Estimated by a model fitted to DFT

crystal  theory  remark  W_sep [J m-2]
Ir(111) on KI(110)  estimated r²SCAN+rVV10  this method failed a lab check: work of separation  0.75